Predictions of a model fitted to DFT for materials that may not exist

Task: estimate the ML-DFT-r2SCAN result for the (110) surface of FrF (Fm-3m) (from the bulk band edges).
Answer: ionization energy 5.40 eV